Surrogate-model predictions

When orthorhombic copper germanium telluride (010) grown on tetragonal copper zinc germanium sulfide (110) is calculated with surrogate r2SCAN+rVV10 (remark: this method failed a lab check: work of separation), the interfacial work of separation is 0.69 J m⁻². When rhombohedral Ti₈C₅ (0001) grown on 6H silicon carbide (0001)B is calculated with surrogate r2SCAN+rVV10 (remark: this method failed a lab check: work of separation), the interfacial work of separation is 7.5 J m⁻². When Ag(111) on AlN(11−20) (wurtzite structure) is calculated with surrogate r2SCAN+rVV10 (remark: this method failed its lab check), the interfacial work of separation is 1.15 J m⁻². When delafossite PtCoO₂ (11-20) grown on hexagonal yttrium diboride (10-10) is calculated with surrogate r2SCAN+rVV10, the interfacial work of separation is 3.48 J m⁻².